formula  space group  method  result
HfAsSi  Cmcm, no. 63  ML-DFT-r2SCAN  daylight through a 10 nm film 24.3 %
Pb3SbO  Pm-3m, no. 221  ML-r²SCAN+rVV10  states at Fermi level 0.360 per eV per atom
Sn2Pa3Zr3Ge4N12  P2/m, no. 10  ML-DFT-r2SCAN  mean interband ε2 from 800 to 2500 nm 8.8
In3Nb2Ti10Si2N5  Pm, no. 6  ML-DFT-r2SCAN  interband ε2 (2 eV) 22.1
Y2HfO5  Pnma  ML-DFT-r2SCAN  elastic constant (C33) 263 GPa
KCa2ReO6  P2221  ML-r²SCAN shifted to the HSE06 gap  birefringence at 589 nm 0.0196
InPdAuBa6  Imm2, no. 44  ML-DFT-r2SCAN  Debye temperature 110 K
Ga3TcAs6PtO18  P4_2nm, no. 102  ML-r²SCAN+U  hole mass (in the ab plane) 8.5 m_e